SbAlIr2S6 (P21/m), Al on Ir's site, in the growth that favours it most by ML-r2SCAN with HSE06 band edges (remark: further charges may be stable) => defect formation energy with E$_{F}$ halfway between the VBM and CBM 0.51 eV
Ca$_{2}$Cu$_{2}$Mg (C2/c), neutral missing Cu atom (VCu), Cu-rich by ML-r²SCAN => E$_{f}$ 0.59 eV